Estimates, from a fitted model

Columns: ML-estimated fundamental gap [eV]; ML-estimated Debye temperature [K]
Ca2 Co15 I3 O27 Ti2 = 2.1, 434
Cs3Nb2Sb0.8As0.2Se11 = 1.4, 146
MnF4 = 2.6, 315
Bi6 Br5 I1 O6 = 2.1, 163
Ca3 S5 Sn1 = 2.4, 297
Cs1 Ge1 S5 Ta1 = 1.9, 208
La5Cu6.33S6.3Se0.7O4 = 2.3, 309
LiFeCr3.9Mn0.1O8 = 1.9, 582